Output of a DFT surrogate (not simulated directly).

According to ML-r²SCAN, VMo₂Rh₉ in P4/mmm, No. 123 has a room-temperature resistivity of 15.4 μΩ cm.

At the ML-PBEsol level, Sc₆Al₂O in Fm3̄m, No. 225 shows a room-temperature resistivity of 96 μΩ cm.

According to ML-PBEsol, SmBeC₂ in Amm2, No. 38 has a room-temperature resistivity of 40.8 μΩ cm.

At the ML-r²SCAN level, ZrAsP in C2/m shows a room-temperature resistivity of 40.5 μΩ cm.

According to ML-r²SCAN, CaFeGa₂ in Cmcm, No. 63 has a room-temperature resistivity of 44.9 μΩ cm.

According to ML-PBEsol, BaTaP in P4/nmm, No. 129 has a room-temperature resistivity of 42.8 μΩ cm.

At the ML-r²SCAN level, DyTe₂S in Cmcm, No. 63 shows a room-temperature resistivity of 17.7 μΩ cm.

According to ML-r²SCAN, TiCoGa₅ in P4/mmm, No. 123 has a room-temperature resistivity of 19.1 μΩ cm.